Surrogate-model predictions

Calculations on the Mg_Si-Te_Si complex in 4H-SiC with surrogate HSE06 (remark: shallow levels aren't counted) yield an energy of the +1/0 transition above the valence band top of 0.45 eV.
With surrogate HSE06, we obtain for the F interstitial paired with an extra Fe atom between lattice sites at nearest-neighbour distance in monoclinic HfO2 a binding energy (positive if they attract) (between neutral defects) of 2.9 eV.